Machine-learning estimates, not calculations

estimated DFT-HSE06 predicts that the C_N-Nᵢ associate in wurtzite aluminum nitride (remark: shallow levels aren't counted) has a double acceptor level (−2/−1) above Ev of 3.74 eV.
ML-DFT-HSE06 gives Ag on La's site next to In on Al's site in rhombohedral LaAlO3 (R-3c) (remark: shallow levels aren't counted) an acceptor level (−1/0) above Ev of 0.85 eV.
ML-predicted DFT-HSE06 gives the C_S-V_Zn associate in zincblende zinc sulfide (remark: shallow levels aren't counted) a transition level (−2/0) above Ev of 1.78 eV.
ML-DFT-HSE06 gives the N_C-Si_C associate in diamond (carbon) (remark: shallow levels aren't counted) a donor level (0/+1) above Ev of 3.58 eV.